Estimates for ideal, clean interfaces

- P-3m1 Ho2O2Se(01-11) on R-3m RbNdS2(10-14): surrogate r2SCAN+rVV10 separation work 0.61 J m⁻²
- R-3 CaMgC2O6(10-14) on I4122 CdAs2(100): surrogate r2SCAN+rVV10 separation work 0.57 J m⁻²